# Properties predicted by machine learning for known or invented materials

Task: estimate the ML-r2SCAN, quasi-harmonic to first order result for NaTi2N3 in P63/mcm.
Answer: r2SCAN-calculated average linear thermal expansivity at T = 300 K 12 ppm/°C